Surrogate-model predictions

compound & symmetry & case & functional & remark & result \\
\hline
HfO2 & Pca21 & nearest-neighbor pair of Y at a Hf site and S at an O site & estimated HSE06 & shallow levels aren't counted & ε(+1/-1) above the valence band maximum 2.22 eV \\
4H-SiC & P63mc & F on C's site next to Ge on C's site & ML-HSE06 & shallow levels aren't counted & position of the 0/-1 level above the VBM 2.94 eV \\